Provenance: each value below was estimated by a machine-learned model emulating the named method, and none was calculated or measured. Some random noise has been added.

For one F atom in place of a host O atom and a single Au interstitial in adjacent positions in the Ga2O3 lattice, the pairing energy (isolated neutral defects minus neutral pair, positive if bound) at the ML-HSE06 level of theory is about 1.4 eV.
For the pair binding energy of the nearest-neighbour configuration of interstitial Sc and a vacancy on the O sublattice in InGaZnO4 (remark: all defects neutral), ML-HSE06 yields -0.3 eV.
ML-HSE06 predicts the defect-pair binding energy (all species neutral, positive for attraction) for Sc2O3 (Ia-3) with the V_O defect sitting right next to substitutional Na on the Sc site to be 6.8 eV.
Property: pair binding strength (energy by which the neutral pair lies below its separate neutral constituents); system: a single Bi atom replacing Te in the first coordination shell of Fe at a site normally held by Zn in ZnTe (F-43m); ML-HSE06 value: 1.9 eV.
In ML-HSE06, the defect binding energy (pair and separate parts all uncharged, positive means bound) associated with the nearest-neighbour pair of an extra S atom between lattice sites and one Zr atom in an interstitial position in AlN (P63mc) is 4.0 eV.
With exchange and correlation described by ML-HSE06, the pairing energy (isolated neutral defects minus neutral pair, positive if bound) for ZrO2 (P21/c) with a single C atom replacing O sitting right next to the Ca-on-Zr substitution is 2.5 eV.
Next is an interstitial Ag atom adjacent to the Te_O substitutional defect in cuprite Cu2O, where ML-HSE06 puts the pair binding energy (neutral charge states, negative if unbound) at 0.82 eV.
For a complex of an extra Mn atom on the monolayer and one Si atom in place of a host S atom at nearest-neighbour separation in monolayer WS2, the pair binding energy (energy of the isolated neutral defects minus that of the neutral pair) expected from ML-HSE06 is about 3.1 eV.
The table lists the ML-HSE06 neutral complex binding energy for MgO with the Co interstitial sitting right next to a single Ni atom replacing Mg as 3.4 eV.
If ML-HSE06 is used for the nearest-neighbour configuration of interstitial Ti and Na substituting for In in InGaZnO4, the resulting pair binding energy (energy of the isolated neutral defects minus that of the neutral pair) is 6.0 eV.
Checked the ML-HSE06 neutral-state binding energy for the first-neighbour pair formed by Br on the N sublattice and interstitial Hf in Si3N4 (P63/m) and got -0.7 eV.
Q: What is the ML-HSE06 pairwise binding energy for Sb on the O sublattice directly beside Te on the O sublattice in ZnO (P63mc) (remark: all defects neutral)? A: 0.5 eV.
[ML-HSE06] The pair binding energy (energy of the isolated neutral defects minus that of the neutral pair) for a defect pair in C (Fd-3m) with the Co_C substitutional defect next to an interstitial B atom is 6.02 eV.
With exchange and correlation described by ML-HSE06, the binding energy for the first-neighbour pair formed by an empty Sn lattice site and Au on the Sn sublattice in litharge-type SnO (remark: all defects neutral) is about -0.5 eV.
For the nearest-neighbour configuration of an extra Fe atom between lattice sites and the As_Sn substitutional defect in rutile SnO2, we find the ML-HSE06 complex binding energy (sum of the two neutral formation energies minus that of the neutral pair) to be 1.25 eV.
Our ML-HSE06 estimate of the pair stabilization energy (energy saved by combining two neutral defects into a neutral complex) for a pair of adjacent defects in In2O3 comprising the Ga_In substitutional defect and interstitial W is 1.3 eV.
Checked the ML-HSE06 binding energy (separated minus paired, all defects neutral) for a pair of adjacent defects in diamond comprising substitutional Fe on the C site and the H-on-C substitution and got about 4.7 eV.
